Estimated by a model fitted to DFT

crystal & functional & remark & W_sep [J m-2] \\
\hline
P-6m2 NbN(10-12) on Fd-3m PrMg2(110) & ML-estimated r2SCAN+rVV10 & - & 3.4 \\
R-3m CsICl2(10-11)/R-3m Ca2PI(10-14) & ML-estimated r2SCAN+rVV10 & - & 1.2 \\
Pmmn TaNi3(100)/P63/mmc Na3As(0001) & ML-estimated r2SCAN+rVV10 & this method failed a lab check: work of separation & 1.2 \\
Pm-3m ScPt(111) on Pm-3n Mo3Ga(111) & ML-estimated r2SCAN+rVV10 & - & 3.6 \\